Please note that all values here are machine-learned estimates of the indicated method's results, not actual calculations or measurements. Some random noise has been added.

System: a film of Au(001) on rutile-type IrO2(100) with 2/3 ML of Mn at the interface (remark: not checked against measurements); functional: estimated r2SCAN; work of separation (relaxed separated slabs minus the joined interface, per unit area, with the impurity on its preferred side): 1.3 J/m².
We consider interstitial Cl at the Si(110) face beneath a layer of Ti3Cu4 (remark: an idealized interface), for which the estimated r2SCAN best-site segregation energy (interface minus semiconductor interior) is -4.78 eV.
Within the estimated HSE06 approximation, the association energy (energy released on pairing, with all species neutral) for one Zr atom in an interstitial position as a nearest neighbour of substitutional Sb on the Ge site in germanium takes the value 0.6 eV.
The estimated HSE06 value of the neutral-pair binding energy for Ba on the Ce sublattice and Zr at an interstitial site on neighbouring sites in CeO2 (Fm-3m) is 3.4 eV.
If you need the relaxed film-substrate work of separation for an overlayer of Ni(001) on MgO(001) (rock salt structure) with 5.1 atoms of Ti per square nanometre at the buried interface (remark: not checked against measurements), estimated r2SCAN gives about 0.89 J/m².
Estimated r2SCAN interfacial segregation energy (energy at the preferred interface site, taking the semiconductor interior as zero) for an interstitial B atom at the boundary between SiGe(110) and a film of HfIr3 (remark: an idealized interface): -5.0 eV.
The value we adopt for the estimated r2SCAN segregation energy per atom (most stable interface position minus a position inside the semiconductor) of the Zr interstitial at the YGe/Ge(001) interface (remark: an idealized interface) is -1.12 eV.
The estimated HSE06 value of the binding energy (drop in energy from two distant neutral defects to one neutral pair) for interstitial Mn and Al at an interstitial site on neighbouring sites in CeO2 is 0.7 eV.
Question: For the TiAl(101)/CaF2(111) (fluorite structure) interface with 3.9 N atoms per square nanometre (remark: this method failed a lab check: a work of adhesion's change between two substrates), what is the relaxed interfacial work of separation in estimated r2SCAN+rVV10? Answer: 0.45 J/m².
The entry for an extra Pd atom between lattice sites attached to a cluster of four In substituted next to a vacancy in Si (Fd-3m) (remark: all defects neutral) records the estimated HSE06 stepwise interstitial binding energy as 1.5 eV.
Estimated r2SCAN relaxed adhesion energy (work per area to split the interface, minimized over which surface keeps the impurity) for Ni(111) on β-gallia-type Al2O3(100) with an amount of Cl equivalent to 1/2 ML where the two meet (remark: not checked against measurements): 0.2 J/m2.
What does estimated HSE06 give for the neutral binding energy (referenced to the two isolated neutral defects, positive if pairing is favoured) of Bi substituting for O paired with an interstitial F atom at nearest-neighbour distance in MgO (Fm-3m)? 1.4 eV.
Result for Te occupying one Ge site at the interface of Ge(110) with an overlayer of Nb3Ge (A15) (remark: an idealized interface), estimated r2SCAN level, interfacial segregation energy: -3.1 eV.
Here the relaxed work of adhesion for an interface holding a sheet density of 1.1e15 N atoms per cm² between Rh(111) and LiTaO3(10-10) (lithium niobate structure) (remark: not checked against measurements) is given by estimated r2SCAN as 0.06 J/m².
